Estimates for ideal, clean interfaces

{"compound": "P63/mmc Re(10-10) on Cmcm FeAl6(111)", "method": "ML-estimated r²SCAN+rVV10", "work of separation W_sep [J/m2]": 4.1}
{"compound": "Hf5Al3N(10-11) [P63/mcm] on top of RbLuSe2(10-14) [R-3m]", "method": "ML-estimated r²SCAN+rVV10", "remark": "this method failed a lab check: work of separation", "work of separation W_sep [J/m2]": 1.2}
{"compound": "TaO2(100) [P42/mnm] on top of KZnF3(110) [Pm-3m]", "method": "ML-estimated r²SCAN+rVV10", "remark": "this method failed a lab check: work of separation", "work of separation W_sep [J/m2]": 1.2}
{"compound": "Hf(0001) [P63/mmc] on top of ZnPtF6(01-12) [R-3]", "method": "ML-estimated r²SCAN+rVV10", "remark": "this method failed a lab check: work of separation", "work of separation W_sep [J/m2]": 6.6}
{"compound": "Y3TaO7(100) [C2221] on top of TiPtGe(110) [F-43m]", "method": "ML-estimated r²SCAN+rVV10", "work of separation W_sep [J/m2]": 1.9}
{"compound": "RuO2(100) [P42/mnm] on top of NdRhO3(100) [Pnma]", "method": "ML-estimated r²SCAN+rVV10", "remark": "this method failed a lab check: work of separation", "work of separation W_sep [J/m2]": 2.6}
{"compound": "Pnma Ca2Sn(001) on F-43m BeSe(100)", "method": "ML-estimated r²SCAN+rVV10", "work of separation W_sep [J/m2]": 1.3}
{"compound": "PtSn(10-10) [P63/mmc] on top of Pb(111) [Fm-3m]", "method": "ML-estimated r²SCAN+rVV10", "work of separation W_sep [J/m2]": 1.4}
{"compound": "BaMg2Sb2(10-11) [P-3m1] on top of Er2O2Se(01-11) [P-3m1]", "method": "ML-estimated r²SCAN+rVV10", "work of separation W_sep [J/m2]": 0.7}
{"compound": "Ag(100) [Fm-3m] on top of Ba3TiS5(001) [I4/mcm]", "method": "ML-estimated r²SCAN+rVV10", "remark": "this method failed a lab check: work of separation", "work of separation W_sep [J/m2]": 0.9}
{"compound": "SrS(100) [Fm-3m] on top of CdUO4(010) [Cmmm]", "method": "ML-estimated r²SCAN+rVV10", "work of separation W_sep [J/m2]": 0.6}
{"compound": "CaAg(010) [Cmcm] on top of Ba2ZnN2(101) [I4/mmm]", "method": "ML-estimated r²SCAN+rVV10", "remark": "this method failed a lab check: work of separation", "work of separation W_sep [J/m2]": 1}
{"compound": "film of Sb(0001) on Si-terminated RuSi(111)", "method": "ML-estimated r²SCAN+rVV10", "remark": "this method has passed no lab check, and failed one on pairs that react", "work of separation W_sep [J/m2]": 0.8}
{"compound": "Im-3m V(100) on Im-3m Li(110)", "method": "ML-estimated r²SCAN+rVV10", "work of separation W_sep [J/m2]": 1.9}
{"compound": "NiSb(10-11) [P63/mmc] on top of HfIr3(100) [Pm-3m]", "method": "ML-estimated r²SCAN+rVV10", "work of separation W_sep [J/m2]": 4.1}
{"compound": "Im-3m Na(110) on Pm-3m ZrRh3(110)", "method": "ML-estimated r²SCAN+rVV10", "work of separation W_sep [J/m2]": 1.6}